According to ML-r2SCAN with HSE06's shift, (HfO2)0.763(Nb2O5)0.156(SiO2)0.081 glass (remark: a learned potential made the glass; this method failed a lab check) has an estimated Tauc gap of 4.4 eV.
At the ML-r2SCAN with HSE06's shift level, a-La₀.₄₃Ti₀.₃₈Al₀.₁₉O₁.₆₉ (remark: a learned potential made the glass; this method failed a lab check) shows an estimated Tauc gap of 4.6 eV.
According to ML-r2SCAN with HSE06's shift, a-Al₀.₇₅Nb₀.₂₅O₁.₇₅ (remark: a learned potential made the glass; this method failed a lab check) has an estimated Tauc gap of 4.4 eV.
At the ML-r2SCAN with HSE06's shift level, a-SiYHfOxNy (Si:Y:Hf = 56:33:11, O:N = 95:5) (remark: a learned potential made the glass; this method failed a lab check) shows an estimated Tauc gap of 5.7 eV.
At the ML-r2SCAN with HSE06's shift level, amorphous Ta89Ba11 oxide (remark: a learned potential made the glass; this method failed a lab check) shows an estimated Tauc gap of 4.7 eV.
According to ML-r2SCAN with HSE06's shift, a-Ge₅₂Sb₁₈Se₉Te₂₁ (remark: a learned potential made the glass; this method failed a lab check) has an estimated Tauc gap of 0.3 eV.
At the ML-r2SCAN with HSE06's shift level, a-Si₀.₅₂Ba₀.₃Ti₀.₁₈O₁.₇ (remark: a learned potential made the glass; this method failed a lab check) shows an estimated Tauc gap of 4.6 eV.
At the ML-r2SCAN with HSE06's shift level, a-As₁₇Se₇₄Te₉ (remark: a learned potential made the glass; this method failed a lab check) shows an estimated Tauc gap of 1.3 eV.
At the ML-r2SCAN with HSE06's shift level, a-Ge₅₁Se₄₂Si₇ (remark: a learned potential made the glass; this method failed a lab check) shows an estimated Tauc gap of 0.7 eV.
According to ML-r2SCAN with HSE06's shift, amorphous Ge27Sb24Te49 (remark: a learned potential made the glass; this method failed a lab check) has an estimated Tauc gap of 0.4 eV.
At the ML-r2SCAN with HSE06's shift level, a-Hf₀.₅₇Y₀.₄₃O₁.₇₈₅ (remark: a learned potential made the glass; this method failed a lab check) shows an estimated Tauc gap of 5.5 eV.
According to ML-r2SCAN with HSE06's shift, a-Ge₂₁P₆₃Se₁₆ (remark: a learned potential made the glass; this method failed a lab check) has an estimated Tauc gap of 1.2 eV.
According to ML-r2SCAN with HSE06's shift, amorphous Ca69Si31 oxynitride with 36% N (remark: a learned potential made the glass; this method failed a lab check) has an estimated Tauc gap of 3.8 eV.
At the ML-r2SCAN with HSE06's shift level, a-Hf₀.₆₃Al₀.₂₈Zr₀.₀₉O₁.₈₆ (remark: a learned potential made the glass; this method failed a lab check) shows an estimated Tauc gap of 5.5 eV.
At the ML-r2SCAN with HSE06's shift level, amorphous Si54Li24Zr22 oxide (remark: a learned potential made the glass; this method failed a lab check) shows an estimated Tauc gap of 5.9 eV.
According to ML-r2SCAN with HSE06's shift, amorphous Co68Zr28Nb4 oxide (remark: a learned potential made the glass; this method failed a lab check) has an estimated Tauc gap of 4.0 eV.
At the ML-r2SCAN with HSE06's shift level, a-Hf₀.₅₂La₀.₂₄Sc₀.₂₄O₁.₇₆ (remark: a learned potential made the glass; this method failed a lab check) shows an estimated Tauc gap of 5.5 eV.
At the ML-r2SCAN with HSE06's shift level, amorphous Y63Ti19Mo18 oxide (remark: a learned potential made the glass; this method failed a lab check) shows an estimated Tauc gap of 4.1 eV.
According to ML-r2SCAN with HSE06's shift, a-Ge₁₂Sb₂₅Se₆₃ (remark: a learned potential made the glass; this method failed a lab check) has an estimated Tauc gap of 1.6 eV.
At the ML-r2SCAN with HSE06's shift level, a-AlSiOxNy (Al:Si = 69:31, O:N = 90:10) (remark: a learned potential made the glass; this method failed a lab check) shows an estimated Tauc gap of 5.6 eV.
At the ML-r2SCAN with HSE06's shift level, amorphous Sn67Hf21Al7In5 oxide (remark: a learned potential made the glass; this method failed a lab check) shows an estimated Tauc gap of 2.9 eV.
At the ML-r2SCAN with HSE06's shift level, amorphous Al67Y24Si9 oxynitride with 50% N (remark: a learned potential made the glass; this method failed a lab check) shows an estimated Tauc gap of 4.2 eV.
According to ML-r2SCAN with HSE06's shift, amorphous Sb18Ge6Se76 (remark: a learned potential made the glass; this method failed a lab check) has an estimated Tauc gap of 1.4 eV.
According to ML-r2SCAN with HSE06's shift, a-Ag₂₇In₁₅Sb₅₈ (remark: a learned potential made the glass; this method failed a lab check) has an estimated Tauc gap of 0.3 eV.